Machine-learning estimates, not calculations

Within ML-estimated r²SCAN+rVV10, hexagonal Ru(0001) on top of orthorhombic CaH2(100) (remark: this method failed a lab check: work of separation) is found to have a work of separation of 2.3 J/m².